| Crystal | Symmetry | Theory | Estimated band-gap energy [eV] |
|---|---|---|---|
| Y<sub>4</sub>SnC<sub>2</sub>Pd | P-6m2 | ML-r²SCAN | 0.00 |
| monoclinic MoO5U | Pc | ML-r2SCAN+U | 0.91 |
| ZnMn<sub>3</sub>F<sub>8</sub> | C222 | ML-r2SCAN+U | 3.44 |
| Mg<sub>6</sub>NiAu | Pm-3 | ML-r²SCAN | 0.00 |
| Ni<sub>6</sub>Au<sub>2</sub>NS | R-3m | ML-GGA-PBEsol | 0.00 |
| Ir5Zr7 | Cm | ML-r²SCAN | 0.00 |
| SnSbSe<sub>3</sub> | P2<sub>1</sub>/m | ML-r2SCAN+rVV10 | 0.00 |
| Ra<sub>3</sub>Ge<sub>2</sub>Si<sub>2</sub>S | I4cm | ML-TASK | 1.60 |